Estimates, from a fitted model

# ML-estimated refractive index; ML-estimated total thermal conductivity [W/(m K)]
PB6F15 | 1.3, 2.1
Br2LaO2Sb | 2.2, 1.2